At the ML-r²SCAN+rVV10 level, amorphous Se53Pb34Ge13 (remark: a learned potential made the glass) shows a mean coordination of 3.6.

At the ML-r²SCAN level, Fe57Co24Al11B8 glass (remark: a learned potential made the glass) shows a mean coordination of 12.4.

At the ML-r²SCAN level, Hf84Si9B7 glass (remark: a learned potential made the glass) shows a mean coordination of 11.9.

According to ML-r²SCAN, amorphous Co63B27Ti10 (remark: a learned potential made the glass) has a mean coordination of 12.0.

At the ML-r²SCAN level, Hf64W36 glass (remark: a learned potential made the glass) shows a mean coordination of 12.5.

According to ML-r²SCAN+rVV10, amorphous Te56Y25Si11Ga8 (remark: a learned potential made the glass) has a mean coordination of 4.3.

According to ML-r²SCAN+rVV10, amorphous Te51Ge24S18Se7 (remark: a learned potential made the glass) has a mean coordination of 2.5.

According to ML-r²SCAN+rVV10, amorphous Ge16Sb22Sn11Te51 (remark: a learned potential made the glass) has a mean coordination of 2.9.

According to ML-r²SCAN+rVV10, amorphous S58Si38Y4 (remark: a learned potential made the glass) has a mean coordination of 2.9.

At the ML-r²SCAN+rVV10 level, amorphous Co77H15C8 (mass density 2.985 g cm⁻³) (remark: a learned potential made the glass; the potential biases the coordination) shows a mean coordination of 9.0.

At the ML-r²SCAN+rVV10 level, amorphous Si42Zr40H18 (mass density 2.270 g cm⁻³) (remark: a learned potential made the glass; the potential biases the coordination) shows a mean coordination of 6.5.

At the ML-r²SCAN+rVV10 level, amorphous C68La22Y10 (mass density 3.048 g cm⁻³) (remark: a learned potential made the glass; the potential biases the coordination) shows a mean coordination of 5.3.

At the ML-r²SCAN+rVV10 level, amorphous Se58Ge36Te6 (remark: a learned potential made the glass) shows a mean coordination of 2.7.

According to ML-r²SCAN+rVV10, amorphous Te73S27 (remark: a learned potential made the glass) has a mean coordination of 2.2.

According to ML-r²SCAN+rVV10, amorphous Sb46Te29Se15Ga10 (remark: a learned potential made the glass) has a mean coordination of 2.9.

At the ML-r²SCAN level, amorphous Ni51Pd25N17Ge7 (remark: a learned potential made the glass) shows a mean coordination of 10.5.

According to ML-r²SCAN+rVV10, amorphous Te68Se16As11Sb5 (remark: a learned potential made the glass) has a mean coordination of 2.4.

At the ML-r²SCAN+rVV10 level, amorphous Te52Se28Ge20 (remark: a learned potential made the glass) shows a mean coordination of 2.5.

According to ML-r²SCAN+rVV10, amorphous Ge47Sb27Te18Se8 (remark: a learned potential made the glass) has a mean coordination of 3.3.

At the ML-r²SCAN+rVV10 level, amorphous B24C27N23Si26 (mass density 2.620 g cm⁻³) (remark: a learned potential made the glass; the potential biases the coordination) shows a mean coordination of 3.5.

At the ML-r²SCAN+rVV10 level, amorphous As36Ge30Te22Se12 (remark: a learned potential made the glass) shows a mean coordination of 3.0.

According to ML-r²SCAN+rVV10, amorphous Te41S30As29 (remark: a learned potential made the glass) has a mean coordination of 2.3.

At the ML-r²SCAN+rVV10 level, amorphous Si18Te50S32 (remark: a learned potential made the glass) shows a mean coordination of 2.5.

According to ML-r²SCAN+rVV10, amorphous Ga87S7Sb6 (remark: a learned potential made the glass) has a mean coordination of 5.5.

At the ML-r²SCAN level, amorphous Ta68Zr18N14 (remark: a learned potential made the glass) shows a mean coordination of 11.8.

At the ML-r²SCAN+rVV10 level, amorphous Si0.92H0.08 (mass density 2.604 g cm⁻³) (remark: a learned potential made the glass; the potential biases the coordination) shows a mean coordination of 4.0.

According to ML-r²SCAN, W29Mo27Si25Fe19 glass (remark: a learned potential made the glass) has a mean coordination of 12.4.

According to ML-r²SCAN, W63Hf28Ti9 glass (remark: a learned potential made the glass) has a mean coordination of 12.7.

According to ML-r²SCAN+rVV10, amorphous Sb30Ge4Se66 (remark: a learned potential made the glass) has a mean coordination of 2.5.

At the ML-r²SCAN+rVV10 level, Ta58Ge19Si12Sn11 glass (remark: a learned potential made the glass) shows a mean coordination of 11.1.

According to ML-r²SCAN+rVV10, amorphous B45As29Se26 (remark: a learned potential made the glass) has a mean coordination of 4.0.

At the ML-r²SCAN+rVV10 level, amorphous B49Bi28N14H9 (mass density 2.339 g cm⁻³) (remark: a learned potential made the glass; the potential biases the coordination) shows a mean coordination of 4.1.